Machine-learning estimates, not calculations

[estimated r2SCAN+rVV10] Fm-3m Cu(100) on I4/mcm CoSn2(101): work of separation (WoS) = 2.4 J m⁻²
[estimated r2SCAN+rVV10] orthorhombic Cs2S3(110) with a hexagonal Re(10-10) overlayer (remark: this method failed a lab check: work of separation): work of separation (WoS) = 1.2 J m⁻²
[estimated r2SCAN+rVV10] monoclinic BiVO4(010) with a hexagonal Nb5N6(10-10) overlayer (remark: this method failed a lab check: work of separation): work of separation (WoS) = 2.8 J m⁻²
[estimated r2SCAN+rVV10] cubic VN(100) with a tetragonal Co2B(110) overlayer: work of separation (WoS) = 3.3 J m⁻²
[estimated r2SCAN+rVV10] tetragonal WSi2(001) with a cubic Ag(111) overlayer: work of separation (WoS) = 2.2 J m⁻²
[estimated r2SCAN+rVV10] cubic ErMg(110) with a cubic PrMg2(111) overlayer: work of separation (WoS) = 1.9 J m⁻²
[estimated r2SCAN+rVV10] cubic Li2O(111) with a rhombohedral ZnGeO3(0001) overlayer: work of separation (WoS) = 1.2 J m⁻²
[estimated r2SCAN+rVV10] Na(110) coating on FeB-type ZrSi(111) (remark: this method has passed no lab check, and failed one on pairs that react): interfacial cleavage energy = 1.1 J m⁻²
[estimated r2SCAN+rVV10] cubic RbF(100) with a cubic Li3Sb(110) overlayer: work of separation (WoS) = 0.4 J m⁻²
[estimated r2SCAN+rVV10] Li(110) coating on matlockite-type LaOCl(001) (remark: this method failed a lab check: a work of adhesion's change between two substrates): interfacial cleavage energy = 0.5 J m⁻²
[estimated r2SCAN+rVV10] hexagonal Ta3AlC2(0001) with a cubic Ta(110) overlayer: work of separation (WoS) = 5.7 J m⁻²
[estimated r2SCAN+rVV10] tetragonal HfGeO4(112) with a cubic TiRe(110) overlayer (remark: this method failed a lab check: work of separation): work of separation (WoS) = 3.1 J m⁻²
[estimated r2SCAN+rVV10] Cmcm InPO4(011) on Fm-3m SrTe(100): work of separation (WoS) = 0.8 J m⁻²
[estimated r2SCAN+rVV10] cubic AgBr(110) with a tetragonal TaBO4(100) overlayer: work of separation (WoS) = 1.1 J m⁻²
[estimated r2SCAN+rVV10] orthorhombic BiInO3(100) with a cubic GaAs(110) overlayer: work of separation (WoS) = 1.3 J m⁻²
[estimated r2SCAN+rVV10] cubic CaO(100) with a GaSe(0001) (P6_3/mmc) overlayer: work of separation (WoS) = 0.4 J m⁻²